ML estimates for real and hypothetical materials (not calculations).

When a-S-As-Ge (38 at.% As and 13 at.% Ge, balance S) is calculated with ML-r2SCAN+D3 (remark: a learned potential made the glass), the estimated band gap excluding tail states is 1.93 eV.
When amorphous aluminum tantalum silicon oxide (Al0.44Ta0.45Si0.11O2.005) is calculated with ML-hybrid DFT (HSE06) (remark: a learned potential made the glass), the estimated Eg including tail states is 4.87 eV.
When a-Se-As-S (31 at.% As and 23 at.% S, balance Se) is calculated with ML-hybrid DFT (HSE06) (remark: a learned potential made the glass), the estimated band gap excluding tail states is 2.32 eV.
When amorphous Si85La11Ti4 oxide is calculated with ML-hybrid DFT (HSE06) (remark: a learned potential made the glass), the estimated Eg including tail states is 5.38 eV.
When amorphous Y45Si30La25 oxide is calculated with ML-DFT (r2SCAN) (remark: a learned potential made the glass), the estimated Eg including tail states is 4.37 eV.
We ran ML-r2SCAN+D3 on a-Te-Ge-S (34 at.% Ge and 7 at.% S, balance Te) (remark: a learned potential made the glass) and found that its estimated band gap excluding tail states is 0.96 eV.
We ran ML-r2SCAN+D3 on a-Se-Ge-Te-Ga (30 at.% Ge, 18 at.% Te and 13 at.% Ga, balance Se) (remark: a learned potential made the glass) and found that its estimated band gap excluding tail states is 1.39 eV.
We ran ML-r2SCAN+D3 on a-Te-Sb-As (22 at.% Sb and 7 at.% As, balance Te) (remark: a learned potential made the glass) and found that its estimated band gap excluding tail states is 0.87 eV.
We ran ML-hybrid DFT (HSE06) on amorphous Al70Sc21Si9 oxide (remark: a learned potential made the glass) and found that its estimated Eg including tail states is 5.41 eV.
When a-Ge27.3Mg7.4Y2.2O58.7N4.4 is calculated with ML-DFT (r2SCAN) (remark: a learned potential made the glass), the estimated Eg including tail states is 3.16 eV.
When glassy Si₀.₈₂Al₀.₁₈OxNy (N/(N+O) = 0.37) is calculated with ML-hybrid DFT (HSE06) (remark: a learned potential made the glass), the estimated Eg including tail states is 4.71 eV.
We ran ML-DFT (r2SCAN) on amorphous silicon tantalum yttrium oxide (Si0.56Ta0.24Y0.2O2.02) (remark: a learned potential made the glass) and found that its estimated Eg including tail states is 4.07 eV.
When amorphous As91Sc9 oxynitride with 22% N is calculated with ML-hybrid DFT (HSE06) (remark: a learned potential made the glass), the estimated Eg including tail states is 3.47 eV.
We ran ML-hybrid DFT (HSE06) on amorphous Sn72Sr15Y13 oxynitride with 5% N (remark: a learned potential made the glass) and found that its estimated Eg including tail states is 3.42 eV.
We ran ML-hybrid DFT (HSE06) on amorphous Te46Mg27Y27 oxide (remark: a learned potential made the glass) and found that its estimated Eg including tail states is 3.98 eV.
When a-La33.1Si9.3O36.3N21.3 is calculated with ML-hybrid DFT (HSE06) (remark: a learned potential made the glass), the estimated Eg including tail states is 3.41 eV.
When amorphous tantalum silicon magnesium oxide (Ta0.46Si0.34Mg0.2O2.03) is calculated with ML-hybrid DFT (HSE06) (remark: a learned potential made the glass), the estimated Eg including tail states is 4.94 eV.
We ran ML-hybrid DFT (HSE06) on amorphous Sb10As10Te46S34 (remark: a learned potential made the glass) and found that its estimated band gap excluding tail states is 1.46 eV.
We ran ML-DFT (r2SCAN) on amorphous S88Sc12 oxynitride with 32% N (remark: a learned potential made the glass) and found that its estimated Eg including tail states is 2.84 eV.
When amorphous La72Si28 oxide is calculated with ML-hybrid DFT (HSE06) (remark: a learned potential made the glass), the estimated Eg including tail states is 5.27 eV.
When a-Se-As-Te-Sb (38 at.% As, 7 at.% Te and 5 at.% Sb, balance Se) is calculated with ML-r2SCAN+D3 (remark: a learned potential made the glass), the estimated band gap excluding tail states is 1.54 eV.
We ran ML-hybrid DFT (HSE06) on a-As-Se-Ge (39 at.% Se and 18 at.% Ge, balance As) (remark: a learned potential made the glass) and found that its estimated band gap excluding tail states is 1.90 eV.
When amorphous Ti44Si35Mg21 oxide is calculated with ML-DFT (r2SCAN) (remark: a learned potential made the glass), the estimated Eg including tail states is 3.03 eV.
We ran ML-hybrid DFT (HSE06) on amorphous Si35Mg34Al31 oxide (remark: a learned potential made the glass) and found that its estimated Eg including tail states is 5.30 eV.